Machine-learning estimates, not calculations

ML-predicted r2SCAN run on 3C-SiC, F_i^+1 finished: migration energy = 2.34 eV
ML-HSE06 run on theta-Al2O3 (C2/m), Li on Al's site next to interstitial C finished: neutral complex dissociation energy = 5.8 eV
surrogate r2SCAN run on ZnTe (F-43m), W migration by the vacancy mechanism, zinc-blende, on Zn's site, paired with a vacancy of Zn, charge 0 finished: long-range migration barrier = 1.71 eV
ML-predicted HSE06 run on rutile SnO2, single K atom replacing Sn and Al substituting for Sn side by side (remark: shallow levels aren't counted) finished: transition level above valence band (-3/-4) = 2.55 eV
ML-predicted HSE06 run on orthorhombic Si2N2O, Mg on Si's site next to P on N's site (remark: shallow levels aren't counted) finished: -1/-2 level, VBM-referenced = 3.43 eV
estimated HSE06 run on HfSiO4 (I41/amd), tin at a hafnium site paired with a vacancy on the hafnium site finished: binding energy (positive if they attract) (Sn_Hf(-2) + v_Hf(-4) → Sn_Hf–v_Hf(-6)) = -1.83 eV
estimated r2SCAN run on SiO2, Nb_i in charge state +2, α-quartz finished: migration barrier = 0.64 eV
estimated HSE06 run on baddeleyite-type HfO2, first-neighbour pair formed by a single W atom replacing Hf and a single As atom replacing Hf finished: binding energy with pair and constituents neutral = 0.96 eV
surrogate HSE06 run on ZrSiO4 (I41/amd), complex of substitutional carbon on the zirconium sublattice and niobium substituting for zirconium finished: defect-pair binding energy for C_Zr(-2) + Nb_Zr(0) → C_Zr–Nb_Zr(-2) = 0.64 eV
ML-predicted HSE06 run on wurtzite GaN, first-neighbour pair formed by interstitial Ga and the La-on-Ga substitution (remark: shallow levels aren't counted) finished: transition level above valence band (+1/-1) = 3.17 eV
ML-estimated HSE06 run on monoclinic ZrO2 (P21/c), Cl occupying one O site in the first coordination shell of C on the Zr sublattice finished: charge-neutral pair binding energy = 2.59 eV
ML-predicted HSE06 run on Sc2O3 (Ia-3), Sr on the Sc site paired with a Sc vacancy in charge state -4, bixbyite finished: migration barrier = 2.63 eV